Te₃Cu₄Ga₂ in C2/m, No. 12 by ML-DFT-r2SCAN → plasma frequency 2.49 eV
HfRhSn in P3 by ML-DFT-r2SCAN → plasma frequency 1.33 eV